Ca2Pd4In3Sn (P-4m2) by ML-r2SCAN → Fermi-level density of states 0.441 per eV per atom
NaTlO2 (R-3m, No. 166) by ML-r²SCAN shifted to the HSE06 gap → index of refraction along c at a wavelength of 589 nm 2.17
ZnCd3Se4 (P-43m, No. 215) by ML-r2SCAN → maximum thickness-shear electromechanical coupling coefficient k² 1.4 %
Zn2AlSbO6 (R3, No. 146), at 300 K by ML-r2SCAN → frequency below which phonons contribute 90% of κ_L 191 1/cm